Machine-learning estimates, not calculations

| Formula | Functional | Remark | Work of separation [J/m²] |
|---|---|---|---|
| tetragonal V5Si3(100) deposited on cubic CaTe(100) | ML-estimated r²SCAN+rVV10 | this method failed a lab check: work of separation | 1.6 |
| cubic GaAs(111)A deposited on hexagonal CaIn2P2(0001) | ML-estimated r²SCAN+rVV10 | - | 1.3 |
| tetragonal ZrSiS(001) deposited on bcc Mo(100) | ML-estimated r²SCAN+rVV10 | - | 2.5 |
| hexagonal Ti2AlC(0001) deposited on orthorhombic Ir2Si(001) | ML-estimated r²SCAN+rVV10 | - | 5.4 |
| orthorhombic SrSn(010) deposited on orthorhombic SrCaGe(100) | ML-estimated r²SCAN+rVV10 | this method failed a lab check: work of separation | 0.9 |
| fluorite-type NiSi2(111) deposited on monoclinic MgGeO3(11-1) | ML-estimated r²SCAN+rVV10 | this method failed a lab check: work of separation | 1.4 |
| cubic TiIr3(100) deposited on tetragonal Ta2Ni(211) | ML-estimated r²SCAN+rVV10 | - | 6.2 |
| C40 NbGe2(0001) deposited on cubic NaBr(100) | ML-estimated r²SCAN+rVV10 | this method failed a lab check: work of separation | 0.7 |
| antifluorite Mg2Si(111) deposited on fluorite-type HgF2(111) | ML-estimated r²SCAN+rVV10 | - | 2.2 |
| tetragonal WSi2(110) deposited on tetragonal LaCuOSe(100) | ML-estimated r²SCAN+rVV10 | this method failed a lab check: work of separation | 1.4 |
| cubic Fe(100) deposited on MAX-phase Ti2AlN(0001) | ML-estimated r²SCAN+rVV10 | - | 4.6 |
| Cr(110) on NbSi2(0001) (C40 structure) | ML-estimated r²SCAN+rVV10 | this method has passed no lab check, and failed one on pairs that react | 4.4 |
| monoclinic Ga2O3(100) deposited on tetragonal Sr4As2O(001) | ML-estimated r²SCAN+rVV10 | - | 0.7 |
| orthorhombic YSi(001) deposited on orthorhombic TiGe2(010) | ML-estimated r²SCAN+rVV10 | - | 1.8 |
| cubic La(100) deposited on fcc Ni(111) | ML-estimated r²SCAN+rVV10 | - | 3.7 |
| CsCl-type NdCd(100) deposited on C15 NdPt2(110) | ML-estimated r²SCAN+rVV10 | - | 3.2 |